Rough figures, taken from calculations and perturbed at random

According to approximate HSE06, Be on Ga's site next to Ga on As's site in zinc-blende GaAs [F-43m] has a pairing energy (positive = bound) for Be_Ga⁻ + Ga_As⁻ ⇌ (Be_Ga-Ga_As)²⁻ of -0.67 eV.

According to approximate HSE06, a complex of a substitutional sulfur atom and a substitutional arsenic atom in C [Fd-3m] (remark: As_C–S_C(+1) has rearranged away from the named sites; the host may rearrange around As_C–S_C(+1); As_C–S_C(0) has rearranged away from the named sites; the host may rearrange around As_C–S_C(0)) has an E(+/0) - E_VBM of 3.07 eV.

At the approximate HSE06 level, a complex of nitrogen incorporated on the oxygen sublattice and nitrogen incorporated on the oxygen sublattice in baddeleyite (ZrO2) (remark: N_O–N_O(+6) may not be converged) shows an E(6+/4+) - E_VBM of 0.77 eV.

At the approximate r²SCAN level, interstitial gallium diffusion in bixbyite In2O3 (+3 charge state) shows a 3D migration barrier of 1.1 eV.